These calculated values have been blurred a little, so none is exact

polar orthorhombic hafnium(IV) oxide, Al interstitial migration, q = +1 | approximate r2SCAN | migration energy barrier along the [0 0 1] direction: 1.48 eV